Throughout this document, values are a machine-learned model's estimates of what the named functional would produce, not calculations or measurements. Some random noise has been added.

Checked the ML-estimated r2SCAN dopant segregation energy for an extra Zr atom between lattice sites at the interface that Ge(110) forms with Hf (remark: an idealized interface) and got about -3.00 eV.
ML-estimated r2SCAN segregation energy per atom (most stable interface position minus a position inside the semiconductor) for an interface between amorphous Hf2La2O7 and Si(001) containing the Ga-on-Si substitution (remark: an idealized interface; a learned potential made the glass): 0.27 eV.
According to ML-estimated r2SCAN, the bulk-to-interface transfer energy (dopant energy at the best interface site minus that in the semiconductor) for F at an interstitial site at the interface between Ti and Si(001) (remark: an idealized interface) equals -2.3 eV.
The ML-estimated r2SCAN segregation energy per atom (most stable interface position minus a position inside the semiconductor) for substitutional B on the Si site at the interface of Si(001) with an overlayer of amorphous Al0.6Nd0.4O1.5 (remark: an idealized interface; a learned potential made the glass) is about -0.58 eV.
In ML-estimated r2SCAN, the dopant segregation energy associated with the Te-on-Si substitution at the interface that Si(001) forms with HfGe2 (remark: an idealized interface) is about -1.7 eV.
Entry for Te at a site normally held by Si located at the Si(111)/YS (relaxed from COD 1539528) boundary (remark: an idealized interface): ML-estimated r2SCAN segregation energy per atom (most stable interface position minus a position inside the semiconductor) = -1.9 eV.
We consider one Ru atom in an interstitial position at the interface of Ge(001) with an overlayer of NiSi (remark: an idealized interface), for which the ML-estimated r2SCAN dopant segregation energy is -2.48 eV.
Entry for a single In atom replacing Ge located at the Ge(111)/Nb5Si3 boundary (remark: an idealized interface): ML-estimated r2SCAN best-site segregation energy (interface minus semiconductor interior) = -0.7 eV.
Property: interface segregation energy (lowest-energy interface site minus semiconductor bulk site); system: an interstitial Nb atom at the SiGe(001) face beneath a layer of VSi2 (remark: an idealized interface); ML-estimated r2SCAN value: about -3.16 eV.
The segregation energy (best interface site versus semiconductor bulk, negative values favour pile-up) for Cr at an interstitial site at the boundary between Si(111) and a film of YCu2 (remark: an idealized interface), according to ML-estimated r2SCAN, is -1.51 eV.
If ML-estimated r2SCAN is used for the Nb_i defect where Ga meets Si(110) (remark: an idealized interface), the resulting segregation energy (best interface site versus semiconductor bulk, negative values favour pile-up) is -2.53 eV.
